Provenance: each value below was estimated by a machine-learned model emulating the named method, and none was calculated or measured. Some random noise has been added.

Entry for a vacancy whose nearest neighbours include one In in Si (Fd-3m) after capturing one Ru atom in an interstitial position: ML-predicted HSE06 interstitial trapping energy (energy before capture minus energy after, neutral charge states throughout) = 2.9 eV.
For a substitutional Ga atom at the interface of Si(110) with an overlayer of W (remark: an idealized interface), ML-predicted r2SCAN gives the interfacial segregation energy (energy at the preferred interface site, taking the semiconductor interior as zero) as about -0.5 eV.
ML-predicted HSE06 capture energy (drop in energy on adding one neutral interstitial to the neutral cluster) for a single Zr interstitial attached to a monovacancy with three Ga substituted in its first shell in silicon: 2.1 eV.
Within the ML-predicted r2SCAN approximation, the interface segregation energy for Zr at an interstitial site at the interface that Si(110) forms with TiAl2 (remark: an idealized interface) takes the value -1.6 eV.
In the ML-predicted HSE06 description of a complex of Pd at an interstitial site and a single N atom replacing O at nearest-neighbour separation in monoclinic HfO2 (remark: all defects neutral), the pair binding energy is 3.7 eV.
The ML-predicted HSE06 functional places the attachment energy (one extra neutral interstitial joining a neutral cluster, positive if bound) for Zr at an interstitial site bound to the dopant-decorated vacancy Ga4V in germanium at 2.32 eV.
If you need the pair binding energy for the Zr interstitial next to Bi at a site normally held by Si in SiGe (F-43m) (remark: all defects neutral), ML-predicted HSE06 gives about 0.3 eV.
Density functional theory with ML-predicted r2SCAN puts the segregation energy (dopant energy at the best interface site minus that inside the semiconductor) for a single Te atom replacing Si in the interfacial region of alpha-FeSi2 (tetragonal)/Si(001) (remark: an idealized interface) at -1.6 eV.
Note that the ML-predicted HSE06 pair binding energy (energy of the isolated neutral defects minus that of the neutral pair) for Ru at an interstitial site as a nearest neighbour of a single Pt interstitial in germanium is 1.0 eV.
Density functional theory with ML-predicted r2SCAN+rVV10 puts the work of adhesion (energy per area to part the interface into relaxed surfaces, leaving the impurity where the energy is lower) for δ-MoN-type MoN(10-11) coated with Rh(001), with 2.3e14 atoms/cm² of F at the boundary (remark: this method has passed no lab check, and failed one on pairs that react) at 2.8 J/m2.
[ML-predicted HSE06] The pair binding energy (neutral charge states, negative if unbound) for substitutional Ni on the Ge site adjacent to the Ti_i defect in germanium is 2.6 eV.
In ML-predicted HSE06, the association energy (energy released on pairing, with all species neutral) associated with Ag on the Si sublattice adjacent to Li on the Si sublattice in 3C-SiC is about 0.23 eV.
